Machine-learning estimates for materials that may not exist

With ML-r2SCAN, we obtain for Ag4Zn2In5 (space group C2/m) an interband part of Im ε(ω) at a photon energy of 1 eV of 66.

Calculations on Ca2GaN (space group P6_3/mmc) with ML-r2SCAN yield an interband part of Im ε(ω) at a photon energy of 1 eV of 8.3.